Surrogate-model predictions for possibly hypothetical materials (not calculations)

When Ge3Al2Ir [P4/mmm] is calculated with ML-r²SCAN, the modulus of hydrostatic compression is 110 GPa. We ran ML-r²SCAN on Tb2Zr3Ga3Ni8 [I4/mmm] and found that its modulus of hydrostatic compression is 134 GPa. When Al8Cu2PdPt [P-3m1] is calculated with ML-r²SCAN, the modulus of hydrostatic compression is 115 GPa. When S4Al [I4/m] is calculated with ML-r²SCAN, the modulus of hydrostatic compression is 26 GPa. We ran ML-r²SCAN on Gd2Co2Al [Immm] and found that its modulus of hydrostatic compression is 80 GPa. When CuAs2F8 [C2/m] is calculated with ML-r2SCAN+rVV10, the modulus of hydrostatic compression is 19 GPa. We ran ML-r²SCAN on Lu2Hf2O7 [Fd-3m] and found that its modulus of hydrostatic compression is 190 GPa. We ran ML-r²SCAN on La2Zn3Ga3Sn [P1] and found that its modulus of hydrostatic compression is 69 GPa. When ScInHf2 [P4mm] is calculated with ML-r²SCAN, the modulus of hydrostatic compression is 88 GPa. We ran ML-r²SCAN on Ca3O2(AsO4) [Cmc21] and found that its modulus of hydrostatic compression is 73 GPa. When KLaMgTeO6 [Pc] is calculated with ML-r²SCAN, the modulus of hydrostatic compression is 128 GPa. When FeTeS [Pmn21] is calculated with ML-r²SCAN, the modulus of hydrostatic compression is 106 GPa. When Ni5AuAl4 [P4/mmm] is calculated with ML-r²SCAN, the modulus of hydrostatic compression is 179 GPa. When CaMnCoMo2O9 [Cm] is calculated with ML-r2SCAN+U, the modulus of hydrostatic compression is 71 GPa. When UV3O2 [I4mm] is calculated with ML-r²SCAN, the modulus of hydrostatic compression is 154 GPa. We ran ML-r2SCAN+U on BaV2F6 [P-31m] and found that its modulus of hydrostatic compression is 63 GPa. When Co3Al2B2 [Cmmm] is calculated with ML-r²SCAN, the modulus of hydrostatic compression is 210 GPa. When Pd2Zn5 [C2/c] is calculated with ML-r²SCAN, the modulus of hydrostatic compression is 124 GPa. When Ti6Se3O2N [C2/m] is calculated with ML-r²SCAN, the modulus of hydrostatic compression is 138 GPa. When AlTiSbO6 [P-31c] is calculated with ML-r²SCAN, the modulus of hydrostatic compression is 216 GPa. When Ca2ScRh4P3 [P63mc] is calculated with ML-r²SCAN, the modulus of hydrostatic compression is 136 GPa. We ran ML-r²SCAN on Sr3Ta4O12F2 [R-3m] and found that its modulus of hydrostatic compression is 151 GPa. We ran ML-r2SCAN+rVV10 on Sr3Gd2Mn2Bi5Pt [F-43m] and found that its modulus of hydrostatic compression is 48 GPa. We ran ML-r²SCAN on Mg3Hf4 [I4/mmm] and found that its modulus of hydrostatic compression is 66 GPa.